| formula | space group | system | method | remark | result |
|---|---|---|---|---|---|
| I41/amd YSi2 (001) deposited on Pnma YF3 (010) | - | - | ML-r²SCAN+rVV10 | this method failed a lab check | work per unit area to separate the interface into two free surfaces 0.4 J/m2 |
| orthorhombic SnV4O12 | Pmm2 | Nb at the Sn position | an ML model of the study of a defect (r²SCAN, against HSE06's band edges) | further charges may be stable | ΔHf of the defect at EF = E_VBM + Eg/2 in its most favorable growth limit -0.2 eV |
| trigonal Rb2KRhBr6 | P-3m1 | - | ML-r²SCAN+rVV10 | - | G-modulus 7 GPa |
| P-3m1 Sb2Te(0001) on Fm-3m GdSb(100) | - | - | ML-r²SCAN+rVV10 | this method failed a lab check | work per unit area to separate the interface into two free surfaces 0.6 J/m2 |
| HgZn2TeSe2 | Cmc21 | (131) surface | ML-r²SCAN+rVV10 | - | ionization potential 5.7 eV |
| Ti0.9Hf0.1O2.05 gate dielectric on GaN | - | - | ML-r²SCAN with hybrid band edges | a learned potential made the glass; this method failed a lab check | conduction band offset (CBO, Ti0.9Hf0.1O2.05 minus GaN) 0.7 eV |
| hexagonal VNb2B6(30-31) surface | P6/mmm | - | ML-r²SCAN+rVV10 | - | work function 4.5 eV |
| monoclinic ZrMo2O8 | C2/m | Nb at the Mo position | ML-DD-RSH-CAM | further charges may be stable | transition level ε(-/0) measured from the VBM 2.4 eV |
| orthorhombic InBiS3 | Pnma | neutral Bi vacancy, at the Bi-rich extreme | ML-r²SCAN+rVV10 | - | ΔEf 3.6 eV |
| huntite-type LuAl3(BO3)4 | - | - | ML-r2SCAN | - | B0 207 GPa |
| Fr2YbP4O12 | I-4 | - | ML-r2SCAN | - | estimated bandgap energy 0.1 eV |
| monoclinic Al3SnTe2As3 | Cm | - | ML-r2SCAN | - | heat of formation -0.4 eV/atom |
| AlAs1−xPx (x = 0.875)/GaAs1−xPx (x = 0.625) heterojunction, (110) orientation, at the in-plane lattice constant of Ge | - | - | ML-HSE06+SOC | this method failed a lab check | VBO (AlAs0.125P0.875 relative to GaAs0.375P0.625) -0.7 eV |
| amorphous SiO2–HfO2 dielectric stack incorporating a layer of Pb–P–O with cation fractions of 50% Pb and 50% P | - | - | ML-r2SCAN | a learned potential made the glass; this method failed a lab check; the HfO2 is largely crystalline | threshold voltage shift -0.76 V |
| β-AlGaO3/β-Ga2O3 heterojunction, (−201) orientation, at the in-plane lattice constant of β-Al0.5In0.25Ga1.25O3 | - | - | an ML model of a dielectric-dependent hybrid+SOC | this method failed a lab check | CBO (β-Ga2O3 relative to β-AlGaO3) -0.8 eV |
| GaN/Mg0.1875Cd0.1875Zn0.625O on GaN(0001) | - | - | ML-HSE06+SOC | this method failed a lab check | VBO (GaN relative to Mg0.1875Cd0.1875Zn0.625O) 0.0 eV |